# Predictions of a model fitted to DFT for possibly hypothetical materials

When the (11-1) surface of Eu5Pd2 [C2/c] is calculated with ML-r²SCAN, the work function is 2.60 eV. When the (10-11) surface of Th5In9Bi9As [R-3m] is calculated with ML-r²SCAN, the work function is 4.04 eV. When a V2FeIr(1 2 0) slab [Pccm, No. 49] is calculated with ML-r²SCAN, the work function is 4.36 eV. When a MgZr2(0001) slab [R-3m, No. 166] is calculated with ML-r2SCAN+rVV10, the work function is 3.81 eV.